Rough figures, taken from calculations and perturbed at random.

In approximate HSE06, the impurity segregation energy (interface minus bulk In0.5Al0.5As) associated with B incorporated on Al or In sites at the In0.5Al0.5As/InP(001) heterojunction interface (1.43×10¹⁴ cm⁻²) is -0.12 eV.
We consider Be in place of Al or Ga at the interface of Al0.25Ga0.75As on GaAs(001) (1.56×10¹⁴ per cm²), for which the approximate HSE06 impurity segregation energy (interface minus bulk GaAs) is 0.10 eV.
System: arsenic replacing germanium or silicon at the interface of Si0.5Ge0.5 grown on (001)-oriented germanium (1.55×10¹⁴ cm⁻²) (remark: the alloy is an ordered stand-in); functional: approximate HSE06; ΔE_seg (bulk Ge → interface): -0.06 eV.
For Cd_Al, Cd_Ga or Cd_In at the In0.5Al0.5P/In0.5Ga0.5P(001) interface (0.78×10¹⁴ cm⁻²), the impurity segregation energy (interface minus bulk In0.5Al0.5P) at the approximate r²SCAN level of theory is -0.16 eV.
